Estimates from a network trained on simulations for real and hypothetical materials (not simulated directly)

ML-r2SCAN gives InAl2CON in Cm a mean electron mass of 0.29 electron masses.